# Output of a DFT surrogate (not calculations)

ML-r2SCAN run on CuAlSSe [Cc] finished: Debye temp. (from avg. phonon frequency) = 417 K
ML-r2SCAN run on CoSi2Bi [P-3, No. 147] finished: Debye temp. (from avg. phonon frequency) = 436 K